Estimates for ideal, clean interfaces

Ce(001) on a BN(110) (zinc blende type) substrate was studied in estimated r2SCAN+rVV10 (remark: this method failed its lab check), where its interface separation energy equals 1.86 J/m^2.

Within estimated r2SCAN+rVV10, monoclinic HgCdO2(100) covered by orthorhombic AlGaN2(010) [wurtzite (10-10)] is found to have a work of separation per unit area of 1.04 J/m^2.

hexagonal SrCuAs(0001) covered by cubic Ag(100) was studied in estimated r2SCAN+rVV10 (remark: this method failed a lab check: work of separation), where its work of separation per unit area equals 0.9 J/m^2.

Within estimated r2SCAN+rVV10, Cu(001) on a C(110) (diamond type) substrate (remark: this method failed its lab check) is found to have an interface separation energy of 3.29 J/m^2.

Within estimated r2SCAN+rVV10, triclinic Bi4O7(010) covered by orthorhombic NiGe(101) (remark: this method failed a lab check: work of separation) is found to have a work of separation per unit area of 0.99 J/m^2.

cubic MgSe2(100) covered by hexagonal Ti2GaN(10-11) was studied in estimated r2SCAN+rVV10 (remark: this method failed a lab check: work of separation), where its work of separation per unit area equals 2.24 J/m^2.

P63/mmc MnSb(10-10) on Pnma LaLuO3(100) was studied in estimated r2SCAN+rVV10 (remark: this method failed a lab check: work of separation), where its work of separation per unit area equals 1.23 J/m^2.

Im-3m Nb(110) on Pnnm CrB4(001) was studied in estimated r2SCAN+rVV10, where its work of separation per unit area equals 4.92 J/m^2.

orthorhombic Bi2TeO5(100) covered by cubic Ca(110) was studied in estimated r2SCAN+rVV10 (remark: this method failed a lab check: work of separation), where its work of separation per unit area equals 1.06 J/m^2.

Within estimated r2SCAN+rVV10, cubic Au(111) covered by cubic TbZn(110) is found to have a work of separation per unit area of 2.8 J/m^2.

Within estimated r2SCAN+rVV10, P-6m2 ZrTe(10-11) on I4/mcm Ta5Ge3(101) is found to have a work of separation per unit area of 3.34 J/m^2.

orthorhombic Pd3S(001) covered by cubic NbN(100) was studied in estimated r2SCAN+rVV10, where its work of separation per unit area equals 2.06 J/m^2.

Within estimated r2SCAN+rVV10, F-43m GaAs(110) on P4/nmm BaHfN2(001) is found to have a work of separation per unit area of 0.5 J/m^2.

CuPd(110) on a molybdenum disilicide-type MoSi2(110) substrate was studied in estimated r2SCAN+rVV10 (remark: this method has passed no lab check, and failed one on pairs that react), where its interface separation energy equals 3.83 J/m^2.

hexagonal InGaO3(11-20) covered by cubic NaBr(100) was studied in estimated r2SCAN+rVV10, where its work of separation per unit area equals 0.92 J/m^2.

Within estimated r2SCAN+rVV10, tetragonal RuO2(101) covered by hexagonal Nb5N6(0001) is found to have a work of separation per unit area of 3.2 J/m^2.

Within estimated r2SCAN+rVV10, R32 Ni3Se2(10-11) on Fm-3m Au(111) is found to have a work of separation per unit area of 1.3 J/m^2.

tetragonal CuInS2(110) covered by cubic Mg2Si(110) was studied in estimated r2SCAN+rVV10, where its work of separation per unit area equals 1.18 J/m^2.

Within estimated r2SCAN+rVV10, tetragonal CuGaS2(110) covered by rhombohedral Bi(0001) (remark: this method failed a lab check: work of separation) is found to have a work of separation per unit area of 0.38 J/m^2.

Within estimated r2SCAN+rVV10, Fm-3m Ca(100) on Pnma Cr3C2(001) is found to have a work of separation per unit area of 2.08 J/m^2.

tetragonal Ba2OTe(001) covered by cubic PrH2(110) was studied in estimated r2SCAN+rVV10 (remark: this method failed a lab check: work of separation), where its work of separation per unit area equals 0.4 J/m^2.

Within estimated r2SCAN+rVV10, cubic Cu2O(110) covered by tetragonal FePt(001) (remark: this method failed a lab check: work of separation) is found to have a work of separation per unit area of 2.46 J/m^2.

Pm-3m CuAu3(111) on R-3m YOF(0001) was studied in estimated r2SCAN+rVV10 (remark: this method failed a lab check: work of separation), where its work of separation per unit area equals 0.44 J/m^2.

tetragonal In(101) covered by trigonal TiTe2(0001) was studied in estimated r2SCAN+rVV10, where its work of separation per unit area equals 0.56 J/m^2.

Within estimated r2SCAN+rVV10, Fd-3m Si(100) on P21/m PbTi3O7(001) is found to have a work of separation per unit area of 1.76 J/m^2.

orthorhombic FeSe2(101) covered by tetragonal AlInAs2(001) [zincblende (100)] was studied in estimated r2SCAN+rVV10, where its work of separation per unit area equals 0.86 J/m^2.

tetragonal NbGa3(001) covered by hexagonal Hf5Si3(10-10) was studied in estimated r2SCAN+rVV10, where its work of separation per unit area equals 3.77 J/m^2.

Within estimated r2SCAN+rVV10, Rh(111) on a MnP-type PdSi(111) substrate (remark: this method has passed no lab check, and failed one on pairs that react) is found to have an interface separation energy of 3.97 J/m^2.

Within estimated r2SCAN+rVV10, Im-3m Ta(110) on P21/c La2Si2O7(011) (remark: this method failed a lab check: work of separation) is found to have a work of separation per unit area of 0.96 J/m^2.

Within estimated r2SCAN+rVV10, tetragonal TaP(001) covered by monoclinic NbTe2(20-1) is found to have a work of separation per unit area of 2.43 J/m^2.

Within estimated r2SCAN+rVV10, rhombohedral RbHoS2(11-20) covered by rhombohedral RbLuS2(0001) is found to have a work of separation per unit area of 0.28 J/m^2.

Within estimated r2SCAN+rVV10, cubic Mo(110) covered by hexagonal MnAs(10-11) is found to have a work of separation per unit area of 3.25 J/m^2.